According to ML-r2SCAN+rVV10, SnGe3Te4S4 (P4/m) has a hole mass of 0.96 m0. At the ML-r2SCAN+U level, Ba$_{2}$V$_{3}$F$_{10}$ (C2/m, monoclinic) (remark: without LO-TO splitting) shows a highest-frequency Γ mode without LO–TO splitting of 493 cm⁻¹.